Estimated by a model fitted to DFT

ML-estimated r2SCAN+rVV10 predicts that cubic Mo3Si (100) grown on hexagonal MnAs (10-10) has a work of separation of 2.86 J/m².